Estimates, from a fitted model

For each compound: ML-estimated E_g [electron volts]; ML-estimated melting point [K]; ML-estimated bulk modulus B [GPa]; ML-estimated average atomic volume [Å³]
Ce3 Cl1 N2 O8, 3.08, 1377, 76, 14.48
Ca0.87Sn0.13S, 3.15, 1937, 62, 23.2
CsTi0.6W1.4O6, 3.33, 1402, 75, 15.33
Cu3PS0.66Se3.34, 1.53, 992, 75, 20.0
K1.25Bi7.25Pb3.5S0.04Se14.96, 0.47, 1048, 41, 28.8
Cu0.91Bi0.09O, 1.12, 1253, 130, 11.07
Mn2 O13 Tm4, 1.72, 1552, 130, 12.15
In0.6Ga1.4O3, 3.99, 2025, 180, 11.25
Te0.26Se0.74, 1.36, 586, 17, 27.9
Cu1.92O0.96Li0.024N0.096 (Pn-3m), 2.47, 1352, 100, 12.94
Ag1 Al1 Se1 Te1, 2.31, 1145, 50, 26.6
Li2Rh0.01Ir0.99O3, 0.31, 1329, 110, 9.06
Tb4GaSb0.8Bi0.2S9, 2.14, 1497, 67, 22.0
SnSmAuSe3, 1.01, 1161, 50, 24.9
RbEuS1.9O0.1, 1.85, 1480, 41, 27.8
Na1 O9 Ta1 Zr3, 4.53, 2195, 160, 12.09